Task: estimate the ML-r2SCAN+rVV10 with HSE06 band edges result for the ScAl3N4(010) (Cm) [wurtzite (11-20)]/RbAgO(110) (I4/mmm) heterointerface, fit 2.
Answer: valence offset (film less substrate) 0.51 eV

Q: What does ML-r2SCAN+rVV10 with HSE06 band edges give for Pnma Ca2GeO4(010) on P63/mmc WSe2(0001)?
A: The valence offset (film less substrate) is -1.69 eV.

Q: What does ML-r2SCAN+rVV10 with HSE06 band edges give for the BeO(11-20) (P6_3mc)/Bi2Al4O9(100) (Pbam) heterointerface, fit 2?
A: The valence offset (film less substrate) is -3.01 eV.

Task: estimate the ML-r2SCAN+rVV10 with HSE06 band edges result for the ZrO2(101) (P4_2/nmc)/GaP(110) (F-43m) heterointerface.
Answer: valence offset (film less substrate) -3.18 eV

Task: estimate the ML-r2SCAN+rVV10 with HSE06 band edges result for the Rb2HgO2(101) (I4/mmm)/BP(110) (F-43m) heterointerface.
Answer: valence offset (film less substrate) 0.44 eV

Task: estimate the ML-r2SCAN+rVV10 with HSE06 band edges result for I-42d CuInTe2(103) on F-43m YNiBi(110).
Answer: valence offset (film less substrate) -0.51 eV

Task: estimate the ML-r2SCAN+rVV10 with HSE06 band edges result for the NaBr(100) (Fm-3m)/SiO2(110) (I-42d) heterointerface.
Answer: valence offset (film less substrate) 2.44 eV

Q: What does ML-r2SCAN+rVV10 with HSE06 band edges give for the ThCl4(101) (I4_1/amd)/TiO2(101) (P4_2/mnm) heterointerface?
A: The valence offset (film less substrate) is -0.16 eV.

Task: estimate the ML-r2SCAN+rVV10 with HSE06 band edges result for the KF(100) (Fm-3m)/SrTiO3(110) (Pm-3m) heterointerface.
Answer: valence offset (film less substrate) -2.50 eV

Q: What does ML-r2SCAN+rVV10 with HSE06 band edges give for the WO3(001) (P4/nmm)/CuGaS2(110) (I-42d) heterointerface?
A: The valence offset (film less substrate) is -1.92 eV.

Task: estimate the ML-r2SCAN+rVV10 with HSE06 band edges result for P21 HfZrO4(001) [ferroelectric hafnia (100)] on P4bm Ba2TiSi2O8(100).
Answer: valence offset (film less substrate) 0.48 eV

Task: estimate the ML-r2SCAN+rVV10 with HSE06 band edges result for the SiS2(010) (Ibam)/Ba3GeO(010) (Pnma) heterointerface.
Answer: valence offset (film less substrate) -3.27 eV

Task: estimate the ML-r2SCAN+rVV10 with HSE06 band edges result for the HfSe3(10-1) (P2_1/m)/AlInAs2(001) (P-4m2) [zincblende (100)] heterointerface.
Answer: valence offset (film less substrate) 0.12 eV

Task: estimate the ML-r2SCAN+rVV10 with HSE06 band edges result for the MgO(100) (Fm-3m)/ZnO(11-20) (P6_3mc) heterointerface.
Answer: valence offset (film less substrate) -0.34 eV

Q: What does ML-r2SCAN+rVV10 with HSE06 band edges give for the NaI(100) (Fm-3m)/KN3(001) (I4/mcm) heterointerface?
A: The valence offset (film less substrate) is 0.77 eV.

Q: What does ML-r2SCAN+rVV10 with HSE06 band edges give for the AgGaSe2(101) (I-42d)/BiCuS2(001) (Pnma) heterointerface?
A: The valence offset (film less substrate) is 0.29 eV.

Q: What does ML-r2SCAN+rVV10 with HSE06 band edges give for the Si3N4(10-10) (P31c)/TiO2(110) (P4_2/mnm) heterointerface, fit 2?
A: The valence offset (film less substrate) is 1.41 eV.

Q: What does ML-r2SCAN+rVV10 with HSE06 band edges give for Pnma TcP3(100) on Ibam SiSe2(110)?
A: The valence offset (film less substrate) is 1.19 eV.

Q: What does ML-r2SCAN+rVV10 with HSE06 band edges give for F-43m CdS(110) on Pnma SrZrO3(010)?
A: The valence offset (film less substrate) is 1.45 eV.

Q: What does ML-r2SCAN+rVV10 with HSE06 band edges give for the LiO(0001) (P6_3/mmc)/CsS(011) (Immm) heterointerface?
A: The valence offset (film less substrate) is -0.74 eV.

Q: What does ML-r2SCAN+rVV10 with HSE06 band edges give for P3121 AlPO4(0001) on P63mc BeO(0001)A?
A: The valence offset (film less substrate) is -0.07 eV.

Task: estimate the ML-r2SCAN+rVV10 with HSE06 band edges result for the KErTe2(10-14) (R-3m)/Na3P(10-11) (P6_3/mmc) heterointerface, fit 3 (remark: 4f levels left out).
Answer: valence offset (film less substrate) -0.41 eV

Task: estimate the ML-r2SCAN+rVV10 with HSE06 band edges result for the Ar(111) (Fm-3m)/RuAl2(111) (Fddd) heterointerface.
Answer: valence offset (film less substrate) -6.92 eV

Q: What does ML-r2SCAN+rVV10 with HSE06 band edges give for the LaBO3(011) (Pnma)/Al2O3(0001) (R-3c) heterointerface?
A: The valence offset (film less substrate) is -0.02 eV.

Task: estimate the ML-r2SCAN+rVV10 with HSE06 band edges result for the La2Si2O7(011) (P2_1/c)/InSe(0001) (P6_3/mmc) heterointerface.
Answer: valence offset (film less substrate) -0.20 eV

Q: What does ML-r2SCAN+rVV10 with HSE06 band edges give for P42/mnm SnO2(100) on Pm-3m BaSnO3(110)?
A: The valence offset (film less substrate) is -0.12 eV.

Task: estimate the ML-r2SCAN+rVV10 with HSE06 band edges result for the Rb2PtC2(11-20) (P-3m1)/InP(111)A (F-43m) heterointerface, fit 2.
Answer: valence offset (film less substrate) 0.40 eV

Q: What does ML-r2SCAN+rVV10 with HSE06 band edges give for the InGaAs2(112) (P-4m2) [zincblende (110)]/LaAlO3(01-12) (R-3c) heterointerface?
A: The valence offset (film less substrate) is 2.64 eV.

Q: What does ML-r2SCAN+rVV10 with HSE06 band edges give for the GaN(11-20) (P6_3mc)/MgO2H2(0001) (P-3m1) heterointerface?
A: The valence offset (film less substrate) is 1.96 eV.

Task: estimate the ML-r2SCAN+rVV10 with HSE06 band edges result for the Al2O3(0001) (R-3c)/SrNb2O6(011) (P2_1/c) heterointerface.
Answer: valence offset (film less substrate) -0.17 eV

Task: estimate the ML-r2SCAN+rVV10 with HSE06 band edges result for the CaPtF6(01-12) (R-3)/SrGeTeO6(0001) (P312) heterointerface.
Answer: valence offset (film less substrate) -2.42 eV

Task: estimate the ML-r2SCAN+rVV10 with HSE06 band edges result for P63/mmc CuScO2(11-22) on P-4m2 AlInP2(100) [zincblende (110)].
Answer: valence offset (film less substrate) -0.66 eV